Estimated by a model fitted to DFT

crystal, space group, case, theory, complex binding energy with E_F at the conduction band's bottom [eV]
zinc-blende ZnS, F-43m, copper at a zinc site beside silver in place of one zinc atom, ML-estimated HSE06, -0.34